Surrogate-model predictions

| Compound | Functional | Remark | W_sep [J/m2] |
|---|---|---|---|
| YOF(01-12) with an AuSn4(001) overlayer | ML-predicted r2SCAN+rVV10 | this method failed a lab check: work of separation | 0.5 |
| Au(110) with a Mo2GaC(0001) overlayer | ML-predicted r2SCAN+rVV10 | - | 3.5 |
| triclinic HfZrO4(001) [baddeleyite (001)] with an YSi(001) overlayer | ML-predicted r2SCAN+rVV10 | this method failed a lab check: work of separation | 1.76 |
| P6/mmm YGa2(10-11) on P4/mmm FePt(100) | ML-predicted r2SCAN+rVV10 | - | 3.31 |
| Ag2GeS3(100) with a Bi2Ru2O7(111) overlayer | ML-predicted r2SCAN+rVV10 | this method failed a lab check: work of separation | 0.69 |
| hexagonal MoS2(0001) with a SrAg5(0001) overlayer | ML-predicted r2SCAN+rVV10 | this method failed a lab check: work of separation | 0.93 |
| PrN(100) with a Ba3In2O6(001) overlayer | ML-predicted r2SCAN+rVV10 | - | 0.72 |
| Ag2F(10-10) with a ZrGe2(010) overlayer | ML-predicted r2SCAN+rVV10 | - | 2.39 |
| In4Se3(010) with a hexagonal NbN(10-10) overlayer | ML-predicted r2SCAN+rVV10 | this method failed a lab check: work of separation | 0.4 |
| CuAlTe2(001) with a LiF(100) overlayer | ML-predicted r2SCAN+rVV10 | - | 0.1 |
| MgBe2N2(10-11) with a Pd2B(010) overlayer | ML-predicted r2SCAN+rVV10 | this method failed a lab check: work of separation | 1.04 |
| interface between Ni(111) and Si-terminated Ti3SiC2(0001) | ML-predicted r2SCAN+rVV10 | this method has passed no lab check, and failed one on pairs that react | 4.8 |
| VTc(110) with a TiAl3(101) overlayer | ML-predicted r2SCAN+rVV10 | - | 4.07 |
| Pb2ZrTiO6(110) [perovskite (100)] with a Cu3TaSe4(100) overlayer | ML-predicted r2SCAN+rVV10 | - | 0.9 |
| tetragonal BaTiO3(110) with a Nb(111) overlayer | ML-predicted r2SCAN+rVV10 | this method failed a lab check: work of separation | 2.1 |
| I-42m Cu2CdGeTe4(001) on R-3m RbSmO2(0001) | ML-predicted r2SCAN+rVV10 | - | 0.41 |
| Cu2ZnGeSe4(101) with a B6O(10-11) overlayer | ML-predicted r2SCAN+rVV10 | - | 2.05 |
| VRh3(100) with an Yb(100) overlayer | ML-predicted r2SCAN+rVV10 | - | 3.25 |
| PbSe(100) with a Ca2Sn(100) overlayer | ML-predicted r2SCAN+rVV10 | - | 1.02 |
| R-3m SrCN2(01-12) on I-42d CuGaSe2(101) | ML-predicted r2SCAN+rVV10 | - | 0.57 |
| CaMg2As2(0001) with a ZrSi2(001) overlayer | ML-predicted r2SCAN+rVV10 | this method failed a lab check: work of separation | 0.96 |
| RbSmO2(10-14) with a MoO3(100) overlayer | ML-predicted r2SCAN+rVV10 | - | 1.14 |
| Fm-3m Pd(100) on Pm-3m MgAu(110) | ML-predicted r2SCAN+rVV10 | - | 3.49 |
| BiTi8O7(010) with a Pd3S(111) overlayer | ML-predicted r2SCAN+rVV10 | - | 2.66 |
| LuPd(100) with a ScPt(111) overlayer | ML-predicted r2SCAN+rVV10 | - | 3.37 |
| NaCl(100) with a NaF(100) overlayer | ML-predicted r2SCAN+rVV10 | - | 0.26 |
| RuO2(110) with a ZrGe2(021) overlayer | ML-predicted r2SCAN+rVV10 | - | 2.23 |
| CaS(100) with an InSb(100) overlayer | ML-predicted r2SCAN+rVV10 | - | 0.43 |
| AuSn(10-11) with a RuO2(110) overlayer | ML-predicted r2SCAN+rVV10 | - | 1.78 |
| Pm-3m Na3OCl(100) on Fm-3m PbTe(100) | ML-predicted r2SCAN+rVV10 | - | 1.26 |
| hexagonal MoTe2(0001) with a BP(111)B overlayer | ML-predicted r2SCAN+rVV10 | - | 0.41 |
| NaInS2(10-14) with a WC(10-11) overlayer | ML-predicted r2SCAN+rVV10 | this method failed a lab check: work of separation | 2.08 |